Machine-learning estimates for real and hypothetical materials.

With ML-r2SCAN+rVV10, we obtain for a-In–Ag–As–Se (10 at.% In, 7 at.% Ag, 6 at.% As and 77 at.% Se) (remark: a learned potential made the glass) a gravimetric density of 5.0 g/cc.

Calculations on SrLaP$_{2}$O$_{6}$ in Cmc2$_{1}$ with ML-r2SCAN+U yield a predicted E$_{g}$ of 1.2 eV.

With ML-r2SCAN meta-GGA, we obtain for CsNaBAuO$_{4}$ in P$\bar{1}$ (remark: without LO-TO splitting) a highest optical phonon frequency at Γ of 1245 1/cm.

Calculations on Bi$_{2}$LaK$_{3}$S$_{4}$O$_{2}$ in I2$_{1}$2$_{1}$2$_{1}$ with ML-r2SCAN+rVV10 yield a bulk modulus of 39 GPa.

With ML-r2SCAN+rVV10, we obtain for a-Hf$_{0.51}$Al$_{0.49}$O$_{x}$ (remark: a learned potential made the glass) a gravimetric density of 7.0 g/cc.

Calculations on a (001)-oriented surface of NaSbO$_{3}$ (sodium antimonate) in Cmce with ML-r2SCAN meta-GGA yield an ionization potential (IP) of 6.5 eV.

Calculations on HfAgGa$_{2}$ intermetallic in Ima2 with ML-r2SCAN meta-GGA yield a formation enthalpy of -0.3 eV per atom.

With ML-r2SCAN on a learned potential's paths, we obtain for O migration by the interstitial mechanism in Mn4Ni2O in Fd-3m (path: the easiest) an activation energy for migration of 1.1 eV.